All results below come from a machine-learned surrogate that estimates what the named method would give; none is a calculation or measurement. Some random noise has been added.

Q: What is the estimated r2SCAN+rVV10 work of separation for the Ga(010)-on-MgF2(110) interface carrying Al at an areal density of 9.3 nm^-2 (remark: this method failed a lab check: a work of adhesion's change between two substrates)? A: about 0.7 J m⁻².
Result for the Nb(110)-on-Ta2C(01-11) interface carrying 8.0 atoms of Cr per square nanometre (remark: not checked against measurements), estimated DFT (r2SCAN) level, relaxed separation work (lower of the values for leaving the impurity on the film or on the substrate): about 4.3 J m⁻².
Question: For an overlayer of Co(0001) on WSi2(001) with an amount of O equivalent to 0.25 ML at the buried interface (remark: this method has passed no lab check, and failed one on pairs that react), what is the work of adhesion (energy per area to part the interface into relaxed surfaces, leaving the impurity where the energy is lower) in estimated r2SCAN+rVV10? Answer: 2.4 J m⁻².
Estimated r2SCAN+rVV10 predicts the relaxed separation work for C-terminated W2C(110) covered first with an amount of B equivalent to 0.55 ML and then with W(110) (remark: this method has passed no lab check, and failed one on pairs that react) to be about 3.90 J m⁻².
For Ti-terminated Ti3AlC2(0001) coated with Ni(111), with N at a coverage of 1/4 ML at the boundary (remark: this method has passed no lab check, and failed one on pairs that react), the estimated r2SCAN+rVV10 separation energy per unit area (after relaxation, impurity kept on the side that minimizes the energy) is 3.5 J m⁻².
Entry for a layer of Ti(0001) on a substrate of Sr-terminated SrHfO3(010) with Cl at a dose of 4.5e14 cm^-2 sandwiched between them (remark: not checked against measurements): estimated DFT (r2SCAN) relaxed work of separation = 0.6 J m⁻².
